Estimated by a model fitted to DFT

compound & functional & remark & W$_{sep}$ [J/m2] \\
\hline
Fm-3m Au(100) on I4/mmm Ca4P2O(001) & ML-estimated r2SCAN+rVV10 & this method failed a lab check: work of separation & 1.46 \\
Pm$\bar{3}$m LuPd(100) on Im$\bar{3}$m Na(100) & ML-estimated r2SCAN+rVV10 & - & 1.37 \\
P6$_{3}$/mmc Tc(0001) on Pnma SnSe(100) & ML-estimated r2SCAN+rVV10 & this method failed a lab check: work of separation & 1.94 \\
Pm$\bar{3}$m MgPd(111) on Pnma Ir$_{2}$Si(100) & ML-estimated r2SCAN+rVV10 & - & 3.27 \\
Fd$\bar{3}$m C(100) on Pnma GeS(100) & ML-estimated r2SCAN+rVV10 & - & 2.71 \\
Pnma SrRuO$_{3}$(010) on P4$_{2}$/nmc HfO$_{2}$(001) & ML-estimated r2SCAN+rVV10 & this method failed a lab check: work of separation & 1.26 \\
Fm-3m ScSb(100) on R-3m BaTiF6(11-20) & ML-estimated r2SCAN+rVV10 & this method failed a lab check: work of separation & 0.38 \\
Fm-3m YH2(110) on Fm-3m HfB12(110) & ML-estimated r2SCAN+rVV10 & - & 3.65 \\
F$\bar{4}$3m CdTe(111)A on I4$_{1}$22 CdAs$_{2}$(100) & ML-estimated r2SCAN+rVV10 & - & 0.75 \\
NiAl(110)–rhombohedral MoB2-structured MoB$_{2}$(01$\bar{1}$2) interface & ML-estimated r2SCAN+rVV10 & this method has passed no lab check, and failed one on pairs that react & 3.01 \\
Fd$\bar{3}$m HfMo$_{2}$(111) on R3m Sb$_{2}$TeSe$_{2}$(0001) & ML-estimated r2SCAN+rVV10 & this method failed a lab check: work of separation & 3.14 \\
I4/mcm Mo2B(001) on Pm-3m ZrRu(111) & ML-estimated r2SCAN+rVV10 & - & 4.7 \\
R$\bar{3}$m RbDyS$_{2}$(10$\bar{1}$1) on I$\bar{4}$2d MgSiAs$_{2}$(110) & ML-estimated r2SCAN+rVV10 & - & 0.61 \\
Im$\bar{3}$m Ta(110) on R$\bar{3}$m MgCN$_{2}$(01$\bar{1}$2) & ML-estimated r2SCAN+rVV10 & this method failed a lab check: work of separation & 1.09 \\
Pm$\bar{3}$m NbO(110) on R$\bar{3}$m CuInO$_{2}$(01$\bar{1}$2) & ML-estimated r2SCAN+rVV10 & this method failed a lab check: work of separation & 1.77 \\
Fm-3m Pt(111) on Pm-3m NbIr3(110) & ML-estimated r2SCAN+rVV10 & - & 4.83 \\